Surrogate-model predictions

- BeO(11−20)–Rh(111) interface: ML-estimated r2SCAN+rVV10 (remark: this method failed a lab check: a work of adhesion's change between two substrates) work of separation 1.05 J/m²
- cubic LuPd(111)/cubic BaZrO3(100): ML-estimated r2SCAN+rVV10 (remark: this method failed a lab check: work of separation) work of separation 2.05 J/m²